## MnCaSrO4 (I4mm)
ML-r2SCAN+U results
effective mass of electrons: 0.4 mₑ

## PrK2P2S7 (C2/m)
ML-r2SCAN+rVV10 results
effective mass of electrons: 1.3 mₑ

## BiTaO4 (P2/c)
ML-r2SCAN meta-GGA results
effective mass of electrons: 1.0 mₑ

## VCaKO4 (Pnma)
ML-r2SCAN meta-GGA results
effective mass of electrons: 6 mₑ

## Cr3Cd5F19 (P1)
ML-r2SCAN+U results
effective mass of electrons: 1.3 mₑ

## Mn3TeO8 (P-1)
ML-r2SCAN+U results
effective mass of electrons: 3 mₑ

## HgTlAsS3 (Cmce)
ML-r2SCAN+rVV10, over all directions results
effective mass of electrons: 0.5 mₑ

## Ni2Tl3F7 (Cmmm)
ML-r2SCAN+U results
effective mass of electrons: 0.7 mₑ